Estimated by a model fitted to DFT

With ML-estimated HSE06, we obtain for the S_O-Sr_Mg complex in rock-salt MgO a binding energy (positive if they attract) (S_O(0) + Sr_Mg(0) → S_O–Sr_Mg(0)) of 0.03 eV. Calculations on interstitial Ta atoms in charge state +1 in zinc-blende GaAs with ML-predicted r2SCAN yield a rate-limiting migration barrier of 1.65 eV. Calculations on the first-neighbour pair formed by the Zr_Zn substitutional defect and one N atom in an interstitial position in wurtzite ZnO (P63mc) with ML-HSE06 yield a binding energy (positive if they attract) (Fermi level at the valence band's top) of -1.11 eV. Calculations on the Hf_In-Si_Zn complex in InGaZnO4 (P2/m) (an ordered alloy) with estimated HSE06 yield a binding energy in the neutral charge state of -0.39 eV. Calculations on Cu substituting Hf and migrating via a Hf vacancy, q = -6 in HfO2 (Pca21) (polar orthorhombic) with ML-HSE06 yield an energy barrier for diffusion (excluding formation) of 2.33 eV. With ML-HSE06, we obtain for the Y_Al substitutional defect paired with the Fe_Al substitutional defect at nearest-neighbour distance in alpha-Al2O3 (R-3c) a fixed-charge binding energy (q = +1) of 0.34 eV. With ML-predicted HSE06, we obtain for interstitial Be in the first coordination shell of one P atom in place of a host Si atom in 4H-SiC (remark: shallow levels aren't counted) a ε(+3/+1) referenced to the valence band edge of 1.29 eV. Calculations on interstitial Te atoms in the +4 charge state in bixbyite Y2O3 with ML-r2SCAN yield a long-range migration barrier of 1.99 eV. With ML-HSE06, we obtain for a nearest-neighbor pair of La at a B site and substitutional As on the B sublattice in zinc-blende BAs a binding energy (positive if they attract) (Fermi level at the valence band's top) of 0.06 eV. With surrogate HSE06, we obtain for Lu on the Si sublattice directly beside Fe occupying one Si site in α-quartz SiO2 (remark: shallow levels aren't counted) a ε(-1/-2) above the valence band maximum of 3.75 eV. With estimated r2SCAN, we obtain for Cd_Sc with a neighbouring V_Sc in the -4 charge state in Sc2O3 (bixbyite) a kinetic barrier to long-range diffusion of 2.31 eV. With ML-estimated HSE06, we obtain for Be on B's site next to Cl on N's site in cubic BN a binding energy evaluated at the valence band's top of 2.11 eV. Calculations on Ti on Mo's site next to W on Mo's site in 2H-MoS2 with ML-HSE06 yield a complex binding energy for total charge -2 of -0.15 eV. With ML-HSE06, we obtain for aluminum substituting for zirconium next to copper at a zirconium site in monoclinic ZrO2 a binding energy associated with Al_Zr(-1) + Cu_Zr(-2) → Al_Zr–Cu_Zr(-3) of 0.22 eV. With ML-estimated HSE06, we obtain for a single Be atom replacing Ga next to substitutional Nb on the Ga site in wurtzite GaN a binding energy (positive if they attract) (between neutral defects) of 2.94 eV. Calculations on C at a site normally held by In as a nearest neighbour of Ti substituting for In in bixbyite In2O3 with surrogate HSE06 yield a pair binding energy (C_In(+2) + Ti_In(+1) → C_In–Ti_In(+3)) of 0.04 eV. With estimated HSE06, we obtain for Be substituting for C immediately neighbouring Be at a site normally held by C in C (Fd-3m) (remark: shallow levels aren't counted) a thermodynamic charge transition level (-1/-2) from the valence band of 3.22 eV. With estimated r2SCAN, we obtain for Co atom at an interstitial site, q = +3 in AlN (P63mc) (wurtzite) a long-range migration barrier of 2.81 eV. Calculations on C on the O sublattice as a nearest neighbour of one Cr atom in an interstitial position in argutite (GeO2) with ML-predicted HSE06 (remark: shallow levels aren't counted) yield a position of the +8/+7 level above the VBM of 0.19 eV. Calculations on Sc on Si's site next to Se on Si's site in diamond cubic Si with ML-estimated HSE06 yield a defect-pair binding energy for Sc_Si(-1) + Se_Si(+2) → Sc_Si–Se_Si(+1) of 1.78 eV. Calculations on Ti at a site normally held by W and one As atom in place of a host Se atom on neighbouring sites in 2H-WSe2 (P63/mmc) with estimated HSE06 yield a binding energy (positive if they attract) (between neutral defects) of 0.2 eV. Calculations on Cr in interstitial configuration with charge +1 in bulk 2H-WS2 with ML-estimated r2SCAN yield an energy barrier for diffusion (excluding formation) of 0.96 eV. Calculations on the Lu_In-O_As complex in CuAu-I ordered InGaAs2 (P-4m2) (an ordered alloy) with surrogate HSE06 yield a charge-conserving binding energy for Lu_In(0) + O_As(+1) → Lu_In–O_As(+1) of 0.52 eV. With ML-predicted HSE06, we obtain for the Zn-on-In substitution directly beside a single Ni interstitial in zinc-blende InP (F-43m) a binding energy for E_F pinned at mid-gap of 0.35 eV.